Surrogate-model predictions

Calculations on Cu (110) (Fm3̄m) on a Ti₂AlN (0001) (P6₃/mmc) substrate with ML-r²SCAN+rVV10 yield a work of separation of 4.2 J/m².